Estimated by a model fitted to DFT

With ML-predicted r2SCAN+rVV10, we obtain for Im-3m Mo(110) on P-4m2 HgCdTe2(112) [zincblende (110)] (remark: this method failed a lab check: work of separation) an interface separation energy of 2.13 J/m².
With ML-predicted r2SCAN+rVV10, we obtain for β-BaB<sub>2</sub>O<sub>4</sub>(11-20)/trigonal SrZn<sub>2</sub>P<sub>2</sub>(0001) an interface separation energy of 0.74 J/m².
Calculations on C40 TaGe<sub>2</sub>(0001)/cubic PdCu<sub>3</sub>(111) with ML-predicted r2SCAN+rVV10 yield an interface separation energy of 3.3 J/m².
With ML-predicted r2SCAN+rVV10, we obtain for fcc Au(100)/orthorhombic YGe<sub>3</sub>(010) an interface separation energy of 2.72 J/m².
With ML-predicted r2SCAN+rVV10, we obtain for B2 VTc(111)/trigonal SiTe<sub>2</sub>(0001) an interface separation energy of 3.01 J/m².
With ML-predicted r2SCAN+rVV10, we obtain for orthorhombic CaAg(111)/tetragonal Ba<sub>2</sub>Nb<sub>5</sub>O<sub>9</sub>(001) an interface separation energy of 1.81 J/m².
Calculations on cubic Pd<sub>3</sub>Sn(111)/cubic SiGe(110) with ML-predicted r2SCAN+rVV10 (remark: this method failed a lab check: work of separation) yield an interface separation energy of 2.41 J/m².
With ML-predicted r2SCAN+rVV10, we obtain for L21 Co<sub>2</sub>FeAl(110)/cubic ErAuSn(110) (remark: this method failed a lab check: work of separation) an interface separation energy of 2.92 J/m².
Calculations on YB<sub>2</sub>(10−11) with an Al<sub>3</sub>Sc(111) overlayer with ML-predicted r2SCAN+rVV10 (remark: this method has passed no lab check, and failed one on pairs that react) yield a work of interfacial separation per unit area of 2.44 J/m².
Calculations on cubic MgAu(100)/fcc Au(111) with ML-predicted r2SCAN+rVV10 yield an interface separation energy of 2.61 J/m².
With ML-predicted r2SCAN+rVV10, we obtain for cubic MgAg(100)/chalcopyrite AgGaTe<sub>2</sub>(101) (remark: this method failed a lab check: work of separation) an interface separation energy of 1.28 J/m².
With ML-predicted r2SCAN+rVV10, we obtain for Pm-3m ScPt(111) on Pnma Sr2Ge(010) (remark: this method failed a lab check: work of separation) an interface separation energy of 2.14 J/m².
Calculations on Fm-3m TaN(100) on P4/mbm Mo3B2(100) with ML-predicted r2SCAN+rVV10 yield an interface separation energy of 4.98 J/m².
Calculations on kagome CoSn(20-21)/tetragonal CoPt(001) with ML-predicted r2SCAN+rVV10 yield an interface separation energy of 3.44 J/m².
Calculations on orthorhombic ScSi(010)/monoclinic Zn<sub>3</sub>Mo<sub>2</sub>O<sub>9</sub>(001) with ML-predicted r2SCAN+rVV10 (remark: this method failed a lab check: work of separation) yield an interface separation energy of 2.05 J/m².
Calculations on tetragonal BaNb<sub>4</sub>O<sub>6</sub>(001)/tetragonal TiAl(101) with ML-predicted r2SCAN+rVV10 yield an interface separation energy of 1.8 J/m².
With ML-predicted r2SCAN+rVV10, we obtain for NaCl-type HoAs(100)/tetragonal Nb<sub>4</sub>N<sub>5</sub>(100) an interface separation energy of 1.72 J/m².
Calculations on cubic TaC(100)/cubic Yb(111) with ML-predicted r2SCAN+rVV10 yield an interface separation energy of 2.24 J/m².
With ML-predicted r2SCAN+rVV10, we obtain for Fm-3m HfC(100) on Pm-3m HfRu(110) an interface separation energy of 3.06 J/m².
With ML-predicted r2SCAN+rVV10, we obtain for α-Ga(111)/hexagonal Co(10-11) an interface separation energy of 3.48 J/m².
Calculations on orthorhombic W<sub>2</sub>C(111)/hexagonal Ti(0001) with ML-predicted r2SCAN+rVV10 yield an interface separation energy of 5.33 J/m².
With ML-predicted r2SCAN+rVV10, we obtain for cubic ScS(100)/D022 NbGa<sub>3</sub>(101) an interface separation energy of 1.39 J/m².
Calculations on hexagonal HfB<sub>2</sub>(11-20)/cubic La(111) with ML-predicted r2SCAN+rVV10 yield an interface separation energy of 3.39 J/m².
Calculations on tetragonal Ir<sub>3</sub>Si(001)/cubic MgTe<sub>2</sub>(100) with ML-predicted r2SCAN+rVV10 (remark: this method failed a lab check: work of separation) yield an interface separation energy of 2.12 J/m².
Calculations on P42/mnm RuO2(110) on Fd-3m ZnAl2S4(100) with ML-predicted r2SCAN+rVV10 (remark: this method failed a lab check: work of separation) yield an interface separation energy of 1.56 J/m².
Calculations on hexagonal Hf<sub>5</sub>Si<sub>3</sub>(10-10)/cubic CdTe(110) with ML-predicted r2SCAN+rVV10 (remark: this method failed a lab check: work of separation) yield an interface separation energy of 1.83 J/m².
Calculations on Ru(0001) on TaN-ended Ta2N(10−11) (ε-Fe2N structure) with ML-predicted r2SCAN+rVV10 (remark: this method has passed no lab check, and failed one on pairs that react) yield a work of interfacial separation per unit area of 3.67 J/m².
Calculations on hexagonal Ti(10-10)/antiperovskite Sr<sub>3</sub>BiN(110) with ML-predicted r2SCAN+rVV10 (remark: this method failed a lab check: work of separation) yield an interface separation energy of 1.53 J/m².
With ML-predicted r2SCAN+rVV10, we obtain for Fm-3m HfN(100) on Fm-3m ThN(111) an interface separation energy of 2.69 J/m².
Calculations on tetragonal WO<sub>3</sub>(001)/tetragonal SrMoO<sub>4</sub>(001) with ML-predicted r2SCAN+rVV10 yield an interface separation energy of 0.64 J/m².
With ML-predicted r2SCAN+rVV10, we obtain for Fm-3m LiF(100) on Pnnm In4Se3(010) an interface separation energy of 0.17 J/m².
With ML-predicted r2SCAN+rVV10, we obtain for cubic ZrRh<sub>3</sub>(100)/tetragonal YSi<sub>2</sub>(103) an interface separation energy of 5.27 J/m².